Rough figures, taken from calculations and perturbed at random

approximate HSE06 run on monoclinic HfO2, niobium atom occupying a hafnium site paired with a V_Hf vacancy (remark: the host may rearrange around Nb_Hf–v_Hf(+1); Nb_Hf–v_Hf can rearrange into a lower defect; the host may rearrange around v_Hf(0)) finished: energy gain upon Nb_Hf(+1) + v_Hf(0) → Nb_Hf–v_Hf(+1) = 0.62 eV
approximate HSE06 run on GeO2 [P3121], interstitial S atoms [0], α-quartz finished: migration energy (along [0 0 1]) = 1.31 eV
approximate HSE06 run on wurtzite ZnO [P63mc], Cu atom occupying a Zn site paired with a Li_Zn substitution (remark: a level of Li_Zn(0) may be missing; Li_Zn probably holds its hole too weakly here) finished: binding energy (positive if they attract) (between neutral defects) = 0.71 eV
approximate HSE06 run on InGaZnO4 [P2/m], F on O's site next to Si on Ga's site, an ordered alloy finished: equilibrium binding energy at mid-gap = -0.29 eV
approximate r2SCAN run on ZrO2 [P21/c], F interstitial in charge state +1, monoclinic (remark: The r2SCAN search in 96 sites also met a path whose top is at only about 1.8 eV; The lowest form's or the saddle's largest moves, in the smaller cell and then in HSE06, add up to over 0.8 Å, so HSE06's value is less sure; At the highest saddle the closed shell isn't the lowest electronic state; If the spin changes on the way, to 2 unpaired electrons, the barrier in r2SCAN could be as low as 1.91 eV) finished: migration enthalpy (within the (1 0 0) plane) = 2.87 eV
approximate HSE06 run on anatase (TiO2), nearest-neighbour configuration of the Al_Ti substitutional defect and a single N atom replacing O finished: transition level above valence band (+1/-2) = 2.2 eV
approximate HSE06 run on beta-Si3N4, nearest-neighbor pair of substitutional C on the N sublattice and Al in place of one Si atom finished: binding energy associated with Al_Si(-1) + C_N(0) → Al_Si–C_N(-1) = -0.8 eV
approximate HSE06 run on wurtzite GaN, nearest-neighbour configuration of Be occupying one Ga site and one Ca atom in place of a host Ga atom finished: E(-1/-2) − E_VBM = 1.58 eV
approximate HSE06 run on diamond-cubic Ge [Fd-3m], N on Ge's site next to interstitial O finished: complex binding energy with E_F at the conduction band's bottom = 1.2 eV
approximate HSE06 run on 4H-SiC [P63mc], Sc_Si substitution paired with a Ti atom occupying a Si site finished: Fermi-level-dependent binding energy at the valence band's top = -0.03 eV
approximate HSE06 run on α-Al2O3, Mg replacing an Al atom next to a Zn atom occupying an Al site finished: ε(+1/0) referenced to the valence band edge = 0.27 eV
approximate HSE06 run on alpha-quartz SiO2, Sn on Si's site next to interstitial H finished: energy of the 0/-1 transition below the conduction band bottom = 3.49 eV
approximate HSE06 run on C [Fd-3m], nearest-neighbor pair of a C vacancy and Al substituting for C finished: complex binding energy, Al_C(0) + v_C(0) → Al_C–v_C(0) = 7.55 eV
approximate HSE06 run on orthorhombic Si2N2O, B_Si-C_N pair (remark: B_Si–C_N(+2) has rearranged away from the named sites; the host may rearrange around B_Si–C_N(+2); B_Si–C_N can rearrange into a lower defect) finished: (+2/0) level measured from the valence band maximum = 1.53 eV
approximate r2SCAN run on ZrN, F(i), rock-salt finished: migration barrier (in all three dimensions) = 2.41 eV
approximate HSE06 run on Hf0.5Zr0.5O2 in hafnia's polar orthorhombic form, with Hf and Zr in alternate (001) planes, W on Hf's site next to Y on Hf's site finished: charge transition level (-1/-2) below the conduction band minimum = 1.14 eV
approximate r2SCAN run on InP [F-43m], migration of interstitial Hf, zinc-blende, charge +2 finished: activation energy for migration (in all three dimensions) = 0.96 eV
approximate HSE06 run on hafnon, HfSiO4, complex of substitutional P on the Si sublattice and Si on the Hf site (remark: P_Si–Si_Hf(-4) may not be converged; P_Si–Si_Hf(-5) can rearrange into a lower defect; P_Si–Si_Hf(-5) may not be converged; the host may rearrange around P_Si–Si_Hf(-4)) finished: ε(-4/-5) above the valence band maximum = 6.34 eV
approximate HSE06 run on bulk hexagonal BN, C_N-V_N complex (remark: C_N–v_N(0) has rearranged away from the named sites) finished: complex binding energy, C_N(-1) + v_N(+1) → C_N–v_N(0) = 2.12 eV
approximate HSE06 run on zircon-type ZrSiO4, nearest-neighbour pair of interstitial H and La occupying one Zr site finished: binding energy (positive if they attract) (Fermi level at the host's own trapped electron's level) = -0.07 eV
approximate r2SCAN run on SnO, Mo(i) with charge +2, tetragonal, unpaired electrons: 2 (remark: The search reached its limit of time before it had tried every likely hop, so a lower path is likelier than usual) finished: rate-limiting migration barrier (within the (0 0 1) plane) = 1.57 eV
approximate r2SCAN run on bcc W, Au on the W site paired with a W vacancy finished: kinetic barrier to long-range diffusion (in all three dimensions) = 1.31 eV
approximate HSE06 run on SiGe, ordered as zinc blende (the real alloy is random), nearest-neighbour configuration of an empty Si lattice site and the O_i defect (remark: v_Si–O_i(-1) can rearrange into a lower defect) finished: energy gain upon v_Si(-1) + O_i(0) → v_Si–O_i(-1) = 1.16 eV
approximate HSE06 run on hexagonal La2O3 [P-3m1], H_i interstitial beside substitutional Sr on the La sublattice (remark: the host may rearrange around Sr_La–H_i(+1); the host may rearrange around Sr_La(+1)) finished: binding energy (positive if they attract) (Fermi level at the host's own trapped hole's level) = 0.29 eV
approximate HSE06 run on silicon, Bi_Si-Te_Si pair finished: +3/+1 thermodynamic level (from VBM) = -0.19 eV
approximate HSE06 run on wurtzite AlN [P63mc], substitutional Ti on the Al sublattice beside Be substituting for Al finished: energy of the -1/-2 transition above the valence band top = 5.71 eV
approximate HSE06 run on zinc-blende GaAs [F-43m], extra H atom between lattice sites with the S-on-As substitution as its nearest neighbour finished: binding energy for all-neutral constituents = 2.2 eV
approximate HSE06 run on monoclinic Ga2O3, single S atom replacing O next to a single Mg atom replacing Ga (remark: Mg_Ga–S_O(+5) has rearranged away from the named sites; Mg_Ga–S_O(+5) may not be converged; S_O(+4) may not be converged; the host may rearrange around S_O(+4)) finished: binding energy of the complex formed via Mg_Ga(+1) + S_O(+4) → Mg_Ga–S_O(+5) = 3.44 eV
approximate HSE06 run on CuAu-I ordered InGaAs2, missing In atom beside a Si atom occupying a Ga site, an ordered alloy (remark: Si_Ga–v_In can rearrange into a lower defect; v_In can rearrange into a lower defect) finished: binding energy with pair and constituents neutral = 0.8 eV
approximate HSE06 run on AlAs [F-43m], Mg on the Al site paired with a Al vacancy with charge -4, zinc-blende (remark: The guest and the vacancy have formal charges of one sign, so they may repel, and be kept together only by the definition; In r2SCAN a form with the empty site further from the guest, or the host further rearranged, lies up to 0.3 eV below the lowest compact form; The r2SCAN search in 216 sites also met a path whose top is at only about 1.5 eV) finished: rate-limiting migration barrier (in all three dimensions) = 1.82 eV
approximate HSE06 run on cuprite Cu2O, Zn_Cu substitutional defect with the Na-on-Cu substitution as its nearest neighbour finished: binding energy at E_F = the conduction band's bottom = 0.38 eV
approximate HSE06 run on zinc-blende GaSb [F-43m], complex of a Ga vacancy and the Sb vacancy (remark: v_Sb(-1) can rearrange into a lower defect; v_Sb can rearrange into a lower defect) finished: binding energy for E_F pinned at the conduction band's bottom = 0.58 eV